Machine-learning estimates, not calculations

YSi(010) on top of bcc W(100) / surrogate r2SCAN+rVV10 / W_sep 3.07 J m-2
CrB(010) on top of MoP(10-10) / surrogate r2SCAN+rVV10 / W_sep 4.29 J m-2